Estimated by a model fitted to DFT

surrogate HSE06 predicts that Zr replacing a Hf atom beside B in place of one Hf atom in monoclinic HfO2 (space group P21/c) (remark: shallow levels aren't counted) has a ε(-1/-2) above the valence band maximum of 5.19 eV.
ML-HSE06 gives B on Zr's site next to interstitial Li in monoclinic ZrO2 a binding energy of the pair in charge state +3 of 0.8 eV.
ML-predicted HSE06 predicts that the Ba_C substitutional defect adjacent to a single Be atom replacing C in 4H-SiC (space group P63mc) (remark: shallow levels aren't counted) has a thermodynamic +2/+1 level above the valence band of 1.01 eV.
ML-HSE gives interstitial vanadium diffusion in β-Ga2O3 (1+ charge state) a migration barrier of 0.74 eV.
surrogate HSE06 gives the nearest-neighbour configuration of the Ag-on-Si substitution and the Cl_N substitutional defect in sinoite (Si2N2O) a complex binding energy with E_F at the valence band's top of 1.38 eV.
ML-estimated HSE06 predicts that a complex of substitutional Fe on the Mo site and the Si_Mo substitutional defect at nearest-neighbour separation in bulk 2H-MoS2 (remark: shallow levels aren't counted) has a transition level above valence band (-1/-2) of 0.9 eV.
ML-estimated HSE06 predicts that As substituting for N paired with Mg on the Al site in wurtzite AlN (space group P63mc) has a fixed-charge binding energy (q = +4) of 2.75 eV.
estimated HSE06 gives a nearest-neighbor pair of a Mn_i interstitial and a sulfur atom occupying a carbon site in diamond (remark: shallow levels aren't counted) a 0/-1 transition level relative to the CBM (downward) of 0.55 eV.